Output of a DFT surrogate for materials that may not exist (not simulated directly).

When TbCoSn₂ (Immm, orthorhombic) is calculated with ML-r²SCAN, the hyperbolic window width is 0.000 eV.

We ran ML-r²SCAN on BaLi5Ga2 (Immm) and found that its hyperbolic window width is 0.000 eV.

When Pt₃Rh₂Sn (P4/mmm, tetragonal) is calculated with ML-r²SCAN, the hyperbolic window width is 0.000 eV.

We ran ML-r²SCAN on Pd₂Ir₅Ti₄ (Fmmm, orthorhombic) and found that its hyperbolic window width is 0.000 eV.

When Ba₆Bi₂PSe (P2₁/c, monoclinic) is calculated with ML-r2SCAN+rVV10, the hyperbolic window width is 0.000 eV.

We ran ML-r²SCAN on Al₂In₁₂Cu₂Ag₅O (P3̄1m, trigonal) and found that its hyperbolic window width is 0.000 eV.

We ran ML-r²SCAN on Mg2Ni4PdSi3 (P-4m2) and found that its hyperbolic window width is 0.000 eV.

We ran ML-r²SCAN on Sr₃YCu₈ (R3m, rhombohedral) and found that its hyperbolic window width is 0.000 eV.

When Pd₈Pt₂Ga (C2/m, monoclinic) is calculated with ML-r²SCAN, the hyperbolic window width is 0.000 eV.

When Ga₃Mn₂Sn₄ (C2/m, monoclinic) is calculated with ML-r²SCAN, the hyperbolic window width is 0.000 eV.

When HfRhAu (P6₃/mmc, hexagonal) is calculated with ML-r²SCAN, the hyperbolic window width is 0.000 eV.

When Y₆InAg₂ (Immm, orthorhombic) is calculated with ML-r²SCAN, the hyperbolic window width is 0.000 eV.

We ran ML-r²SCAN on Ta₂Tc (I4/mmm, tetragonal) and found that its hyperbolic window width is 0.000 eV.

When Ca3Pt4In2Ga2 (P-3m1) is calculated with ML-r²SCAN, the hyperbolic window width is 0.000 eV.

We ran ML-r²SCAN on Y₅C₃P (P3̄1m, trigonal) and found that its hyperbolic window width is 0.000 eV.

We ran ML-r²SCAN on SmPtSi (P4/nmm, tetragonal) and found that its hyperbolic window width is 0.000 eV.

We ran ML-r²SCAN on Ta₁₃Mo₃PtAu₆C₉ (P3m1, trigonal) and found that its hyperbolic window width is 0.000 eV.

When Sr7La7MnSn14Ir3 (P-6m2) is calculated with ML-r²SCAN, the hyperbolic window width is 0.000 eV.

We ran ML-r²SCAN on La₆CaMg₅ (Cmmm, orthorhombic) and found that its hyperbolic window width is 0.000 eV.

When Y₃ZnCu₄ (R3̄m, rhombohedral) is calculated with ML-r²SCAN, the hyperbolic window width is 0.000 eV.

When LaAs3 (C2/m) is calculated with ML-r²SCAN, the hyperbolic window width is 0.000 eV.

We ran ML-r²SCAN on TaNi6Ga (P4/mmm) and found that its hyperbolic window width is 0.000 eV.

When In₂₃TeSe₁₈ (C2/m, monoclinic) is calculated with ML-r2SCAN+rVV10, the hyperbolic window width is 0.007 eV.

We ran ML-r²SCAN on La3RuGa3Ge2 (P-62m) and found that its hyperbolic window width is 0.000 eV.

When Ca₃Co₄Ni (P6̄, hexagonal) is calculated with ML-r²SCAN, the hyperbolic window width is 0.001 eV.

When TiIrPtMg (I4̄m2, tetragonal) is calculated with ML-r²SCAN, the hyperbolic window width is 0.311 eV.

We ran ML-r2SCAN+rVV10 on Sr2Ag4Bi3Sb (P-4m2) and found that its hyperbolic window width is 0.603 eV.

When Sr₂RhZn₂ (C2/m, monoclinic) is calculated with ML-r²SCAN, the hyperbolic window width is 0.000 eV.

When Pt₆InAl₈ (R3̄, rhombohedral) is calculated with ML-r²SCAN, the hyperbolic window width is 0.000 eV.

When Sr₂La₂Mg₈GaSi₆Sn (P1̄, triclinic) is calculated with ML-r²SCAN, the hyperbolic window width is 0.034 eV.

We ran ML-r²SCAN on Y₆HoZn₂ (Immm, orthorhombic) and found that its hyperbolic window width is 0.000 eV.

We ran ML-r²SCAN on NbCoRh (Ima2, orthorhombic) and found that its hyperbolic window width is 0.000 eV.